# Properties predicted by machine learning for real and hypothetical materials

Calculations on Y on S's site in Y3CuSnS7 [P63] with ML-r2SCAN with HSE06 band edges (remark: further charges may be stable) yield an E(1-/0) - E<sub>VBM</sub> of 1.94 eV.
With ML-PBEsol, we obtain for Bi<sub>3</sub>Ni<sub>4</sub>Ti [#146] a predicted VBM–CBM gap of 0.00 eV.
Calculations on amorphous Si72Bi16Hf12 oxide with ML-r2SCAN+rVV10 (remark: a learned potential made the glass) yield a formation energy E<sub>f</sub> of -2.84 eV/atom.
Calculations on the titanium carbide (100)/GeAsSe (001) interface with ML-r2SCAN+rVV10 with HSE06 band edges (remark: this method failed a lab check) yield an n-type barrier height of 0.72 eV.